Properties predicted by machine learning:

ML-r2SCAN+rVV10 predicts that ZnIn2Se2S2 (P-42m) has a predicted VBM–CBM gap of 1.50 eV.